These calculated values have been blurred a little, so none is exact

Li atom at an interstitial site in charge state +1 in ZrSiO4 (zircon-type) was studied in approximate r2SCAN, where its migration barrier (along [0 0 1]) equals 0.13 eV. Within approximate HSE06, the V_Si-H_i complex in Si2N2O (Cmc21) (remark: the host may rearrange around v_Si–H_i(-1)) is found to have an energy of the -1/-2 transition above the valence band top of 2.93 eV. Within approximate HSE06, a complex of a Sr_Hf substitution and an oxygen vacancy in HfO2 (Pca21) is found to have a binding energy for E_F pinned at mid-gap of 2.02 eV. Within approximate HSE06, one N atom in place of a host B atom with Al substituting for B as its nearest neighbour in h-BN (P63/mmc) (remark: some electrons of Al_B–N_B(-2) may be the host's own; the host may rearrange around Al_B–N_B(-2)) is found to have a 0/-2 thermodynamic level (from VBM) of 4.67 eV. Within approximate HSE06, the first-neighbour pair formed by O occupying one As site and the Si-on-Ga substitution in zinc-blende GaAs (remark: the host may rearrange around O_As(-1)) is found to have a pair binding energy at total charge 0 of 0.59 eV. Within approximate HSE06, a nearest-neighbor pair of an extra, interstitial Cu atom and Sn substituting for Si in alpha-quartz SiO2 (P3221) (remark: the host may rearrange around Sn_Si–Cu_i(-1)) is found to have a thermodynamic charge transition level (+1/-1) from the valence band of 4.38 eV. The +1 state of interstitial Ga in CaF2 (Fm-3m) (fluorite-type) was studied in approximate HSE06, where its migration barrier (in all three dimensions) equals 1.3 eV. A nearest-neighbor pair of substitutional N on the O sublattice and a N_O substitution in rock-salt MgO was studied in approximate HSE06, where its +3/+2 transition level relative to the CBM (downward) equals 5.69 eV. Within approximate HSE06, H at an interstitial site adjacent to Nb occupying one W site in 2H-WSe2 (P63/mmc) is found to have a complex binding energy with E_F at mid-gap of 1 eV. Within approximate HSE06, La on Hf's site next to La on Zr's site in HfZrO4 (Pc) (an ordered alloy) (remark: the host may rearrange around La_Hf–La_Zr(+1); the host may rearrange around La_Hf(+1)) is found to have a charge-conserving binding energy for La_Hf(+1) + La_Zr(0) → La_Hf–La_Zr(+1) of 0.64 eV. Within approximate HSE06, a nearest-neighbor pair of Y replacing a Ge atom and Hf on the Ge site in quartz-type GeO2 (remark: the host may rearrange around Hf_Ge–Y_Ge(+1); a lower state of Hf_Ge–Y_Ge(+1) may be missing; Y_Ge can rearrange into a lower defect; the host may rearrange around Y_Ge(+1)) is found to have a stabilization energy of the pair in Hf_Ge(0) + Y_Ge(+1) → Hf_Ge–Y_Ge(+1) of 0.64 eV. Within approximate HSE06, In on Sn's site next to Nb on Sn's site in cassiterite (SnO2) is found to have a transition level above valence band (+1/0) of 0.29 eV. The nearest-neighbour configuration of a vacancy left by a missing Sb atom and one Te atom in place of a host Sb atom in zinc-blende GaSb was studied in approximate HSE06 (remark: the host may rearrange around Te_Sb–v_Sb(+2); Te_Sb–v_Sb(0) can rearrange into a lower defect; the host may rearrange around Te_Sb–v_Sb(0); Te_Sb–v_Sb can rearrange into a lower defect), where its ε(+2/0) measured down from the conduction band edge equals 0.56 eV. B on Ga's site next to a vacancy of Ga in wurtzite GaN (P63mc) was studied in approximate HSE06 (remark: B_Ga–v_Ga can rearrange into a lower defect), where its -2/-3 thermodynamic level below the CBM equals 0.59 eV. Within approximate HSE06, Al at a site normally held by Si and a single Se atom replacing Si on neighbouring sites in diamond cubic Si (Fd-3m) (remark: at or just beyond a band edge in HSE06) is found to have a ε(0/-1) above the valence band maximum of 1.1 eV. Within approximate HSE06, Sn occupying one Ga site and the Li_Ga substitutional defect on neighbouring sites in β-Ga2O3 is found to have a location of ε(0/-1) above the valence band edge of 0.79 eV. Interstitial C immediately neighbouring H at an interstitial site in 4H-SiC was studied in approximate HSE06, where its stabilization energy of the pair in C_i(0) + H_i(-1) → C_i–H_i(-1) equals 2.15 eV. The In_Zn-V_Zn complex in wurtzite ZnO (P63mc) was studied in approximate HSE06, where its ε(+1/0) above the valence band maximum equals 0.18 eV. Within approximate r2SCAN, Co migration by the interstitial mechanism in Sc2O3 (Ia-3) (bixbyite, charge +3) (remark: r2SCAN's barrier changed by -0.30 eV from the smaller supercell to the larger, so it may not be converged in the cell's size; At the highest saddle the closed shell isn't the lowest electronic state; If the spin changes on the way, to 2 unpaired electrons, the barrier in r2SCAN in the smaller cell could be as low as 2.16 eV; If the spin changes on the way, to 4 unpaired electrons, the barrier in r2SCAN could be as low as 2.07 eV; If the spin changes on the way, to 4 unpaired electrons, the barrier in HSE06 could be as low as 1.94 eV) is found to have a migration barrier (in all three dimensions) of 2.6 eV. A nearest-neighbor pair of Mg on the Zr site and Ca at a Zr site in monoclinic ZrO2 (P21/c) was studied in approximate HSE06 (remark: the host may rearrange around Ca_Zr–Mg_Zr(0); the host may rearrange around Ca_Zr(0); the host may rearrange around Mg_Zr(+2)), where its binding energy at E_F = the host's own trapped hole's level equals 0.34 eV. Within approximate HSE06, a complex of a Sn atom occupying an In site and W at an In site in InGaZnO4 (P2/m) (an ordered alloy) (remark: at or just beyond a band edge in HSE06) is found to have a transition level for +2/+1 relative to the VBM of 3.67 eV. Cr on interstitial sites with charge +1 in zinc-blende AlAs (unpaired electrons: 5) was studied in approximate HSE06, where its migration barrier (in all three dimensions) equals 0.92 eV. Zn on interstitial sites in charge state 0 in Y2O3 (bixbyite) was studied in approximate r2SCAN (remark: In r2SCAN a form with the displaced host atom further from the guest, or the host further rearranged, lies up to 0.4 eV below the lowest compact form), where its migration energy (in all three dimensions) equals 0.1 eV. Within approximate HSE06, a V_S vacancy paired with the Zn vacancy in zinc-blende ZnS (remark: the host may rearrange around v_S–v_Zn(+2)) is found to have a transition level for +2/0 relative to the VBM of 0.87 eV. Within approximate HSE06, an O vacancy beside an Al atom occupying a La site in hexagonal La2O3 is found to have a transition level for -1/-2 relative to the VBM of 4.8 eV. Within approximate HSE06, N on the O sublattice as a nearest neighbour of substitutional Ti on the Hf site in HfSiO4 (I41/amd) (remark: N_O–Ti_Hf(+5) may not be converged; N_O–Ti_Hf(+4) may not be converged; the host may rearrange around N_O–Ti_Hf(+4); the host may rearrange around N_O–Ti_Hf(+5)) is found to have a thermodynamic +5/+4 level above the valence band of 0.01 eV. Within approximate HSE06, a complex of Al occupying one Ti site and N occupying one O site at nearest-neighbour separation in anatase TiO2 is found to have a (+1/-2) level measured from the valence band maximum of 2.53 eV. B on Ge's site next to a vacancy of Si in SiGe, ordered as zinc blende (the real alloy is random) was studied in approximate HSE06, where its binding energy of the neutral pair equals 0.86 eV. Ca on Al's site next to Hf on Al's site in α-Al2O3 was studied in approximate HSE06, where its binding energy with pair and constituents neutral equals 6.94 eV. A complex of substitutional N on the C sublattice and a C vacancy in diamond was studied in approximate HSE06, where its energy of the -1/-2 transition below the conduction band bottom equals 0.17 eV. Within approximate HSE06, Cl atom at an interstitial site [-1] in litharge-type SnO is found to have a migration barrier (within the (0 0 1) plane) of 0.01 eV. Within approximate HSE06, C substituting for O paired with Ti substituting for In at nearest-neighbour distance in bixbyite In2O3 is found to have an energy gain upon C_O(+2) + Ti_In(+1) + e⁻ → C_O–Ti_In(+2) of 0.69 eV.